ML estimates for possibly hypothetical materials (not simulated directly):

Q: What does ML-r2SCAN+rVV10 give for ThP2O6F2 (P-3m1)?
A: The valence-band hole effective mass is 2.2 m0.

Task: estimate the ML-hybrid DFT (HSE06) result for Ba₄MoWO₁₀ (P1).
Answer: static εr 18

Q: What does ML-DFT (r2SCAN) give for CaBi₂SiO₆ (Pnma) (evaluated at temperature T = 300 K)?
A: The κL (isotopically pure) is 1.8 W/(m K).

Q: What does ML-DD-RSH-CAM give for Fe on Te's site in SrSn2Te3 (Immm) (remark: further charges may be stable)?
A: The acceptor ionization energy (0/-) is 0.2 eV.

Q: What does ML-hybrid DFT (HSE06) give for the Hf₃SeS₂N₂ (110) surface (Cmcm) (from the bulk band edges)?
A: The IP is 6.1 eV.

Q: What does ML-r2SCAN+rVV10 give for FrCeAgSe₃ (Cmcm)?
A: The estimated bandgap energy is 0.8 eV.

Task: estimate the ML-r2SCAN+rVV10 with HSE06 band edges result for interstitial H in BiGa3Te6 (R-3m) (in the growth that favours it most) (remark: further charges may be stable).
Answer: defect formation enthalpy with the Fermi energy at midgap 1.3 eV

Q: What does ML-HSE06 + SOC give for the junction between InAlAs (In content 18.75%) and In₀.₆₂₅Ga₀.₃₇₅As₀.₁₈₇₅Sb₀.₈₁₂₅, strained to InAs (001) (remark: this method failed a lab check)?
A: The conduction band discontinuity ΔEc (positive if higher in In₀.₆₂₅Ga₀.₃₇₅As₀.₁₈₇₅Sb₀.₈₁₂₅) is -0.3 eV.